Estimates, from a fitted model

Columns: ML-estimated refraction index; ML-estimated Debye temperature Θ_D [K]
EuI3 is 2.36 116
Al0.31Ga0.69N is 2.25 690
Be2Tb2SiO7 is 1.84 581
MnClF is 1.64 302
Y2S2Se is 2.49 287
Na3Cd2Ge2P5 is 2.98 276
NiZnS2 is 3.11 317